Machine-learning estimates, not calculations

We ran ML-r²SCAN+rVV10 on Ce(111) on WSi-terminated W₅Si₃(110) (remark: this method has passed no lab check, and failed one on pairs that react) and found that its reversible work per unit area to separate the interface into two free surfaces is 3.5 J m-2.

When a film of CdAs₂(100) on SmSI(0001) is calculated with ML-r²SCAN+rVV10, the work per unit area to separate the interface into two free surfaces is 0.41 J m-2.

We ran ML-r²SCAN+rVV10 on a film of BaAg₅(101̄0) on bcc W(100) and found that its work per unit area to separate the interface into two free surfaces is 2.79 J m-2.

We ran ML-r²SCAN+rVV10 on a film of CaBr₂(100) on LuNiSb(100) and found that its work per unit area to separate the interface into two free surfaces is 0.9 J m-2.

When a film of Nb₃Pt(110) on β-W(110) is calculated with ML-r²SCAN+rVV10, the work per unit area to separate the interface into two free surfaces is 7.29 J m-2.

We ran ML-r²SCAN+rVV10 on a film of Sc₂Te₃(001) on BiInO₃(010) and found that its work per unit area to separate the interface into two free surfaces is 1.35 J m-2.

When a film of WC(101̄1) on Zn(0001) is calculated with ML-r²SCAN+rVV10, the work per unit area to separate the interface into two free surfaces is 2.8 J m-2.

We ran ML-r²SCAN+rVV10 on a film of Cs₂P₃(001) on TcP₃(100) and found that its work per unit area to separate the interface into two free surfaces is 0.39 J m-2.

When a film of Pt₂Si(100) on YPd₃(111) is calculated with ML-r²SCAN+rVV10, the work per unit area to separate the interface into two free surfaces is 3.14 J m-2.

When Cu3Au(111) on MgF2(110) (rutile structure) is calculated with ML-r²SCAN+rVV10 (remark: this method failed a lab check: a work of adhesion's change between two substrates), the reversible work per unit area to separate the interface into two free surfaces is 0.53 J m-2.

When P63/mmc Dy(10-10) on Pnma PtGe(001) is calculated with ML-r²SCAN+rVV10, the work per unit area to separate the interface into two free surfaces is 3.67 J m-2.

When a film of ZrSi₂(021) on P(010) is calculated with ML-r²SCAN+rVV10 (remark: this method failed a lab check: work of separation), the work per unit area to separate the interface into two free surfaces is 0.67 J m-2.

When R-3m Pt3Te4(0001) on Pmmn Ag3Sn(100) is calculated with ML-r²SCAN+rVV10, the work per unit area to separate the interface into two free surfaces is 0.85 J m-2.

We ran ML-r²SCAN+rVV10 on Pnma Ir2Si(001) on P21212 Pd7Se4(110) and found that its work per unit area to separate the interface into two free surfaces is 2.93 J m-2.

We ran ML-r²SCAN+rVV10 on Pt(001) on MoC(101̄0) (remark: this method has passed no lab check, and failed one on pairs that react) and found that its reversible work per unit area to separate the interface into two free surfaces is 4.73 J m-2.

We ran ML-r²SCAN+rVV10 on P-4m2 AlGaAs2(100) [zincblende (110)] on I-42d AgAlTe2(101) and found that its work per unit area to separate the interface into two free surfaces is 0.71 J m-2.

We ran ML-r²SCAN+rVV10 on a film of WP₂(021) on TaC(100) and found that its work per unit area to separate the interface into two free surfaces is 1.48 J m-2.

When a film of YPd₃(111) on Li(111) is calculated with ML-r²SCAN+rVV10, the work per unit area to separate the interface into two free surfaces is 1.97 J m-2.

When a film of Ir(100) on Pt₆Si₅(001) is calculated with ML-r²SCAN+rVV10, the work per unit area to separate the interface into two free surfaces is 5.13 J m-2.

We ran ML-r²SCAN+rVV10 on a film of Tc(101̄0) on CoSi(110) and found that its work per unit area to separate the interface into two free surfaces is 4.27 J m-2.

When a film of HfTe₂(0001) on TiO₂(101) [P4₂/mnm] is calculated with ML-r²SCAN+rVV10 (remark: this method failed a lab check: work of separation), the work per unit area to separate the interface into two free surfaces is 0.3 J m-2.

When a film of PtSe₂(0001) on K₂Te(111) is calculated with ML-r²SCAN+rVV10 (remark: this method failed a lab check: work of separation), the work per unit area to separate the interface into two free surfaces is 0.27 J m-2.

We ran ML-r²SCAN+rVV10 on F-43m TaRuSb(110) on P2/c InTaO4(110) and found that its work per unit area to separate the interface into two free surfaces is 1.86 J m-2.

When a film of PrMg(110) on Mg(0001) is calculated with ML-r²SCAN+rVV10, the work per unit area to separate the interface into two free surfaces is 1.5 J m-2.